{"formula": "hexagonal CuCe3GeS7", "sg": "#173", "case": "T = 300 K", "xc": "ML-r²SCAN", "κ_lat without phonon-isotope scattering [W/m-K]": 2.23}